Machine-learning estimates, not calculations

Fm-3m YH2(111) on Fm-3m BaF2(111) by surrogate r2SCAN+rVV10 (remark: this method failed a lab check: work of separation) → W_sep 0.52 J/m2
F-43m NiMnSb(100) on Fm-3m TaC(100) by surrogate r2SCAN+rVV10 → W_sep 2.36 J/m2
I41md NbP(001) on Cmcm La3TaO7(100) by surrogate r2SCAN+rVV10 (remark: this method failed a lab check: work of separation) → W_sep 1.86 J/m2
Li3Sb(111)/Cs2Se3(110) by surrogate r2SCAN+rVV10 → W_sep 0.56 J/m2
NiB(111)/CoAl(111) by surrogate r2SCAN+rVV10 → W_sep 4.23 J/m2
ThOTe(001)/Cu2GeS3(010) by surrogate r2SCAN+rVV10 → W_sep 0.22 J/m2
AlInP2(112) [zincblende (110)]/NaScO2(0001) by surrogate r2SCAN+rVV10 → W_sep 0.51 J/m2
TiAl3(101)/TiSi2(010) [Cmcm] by surrogate r2SCAN+rVV10 → W_sep 3.41 J/m2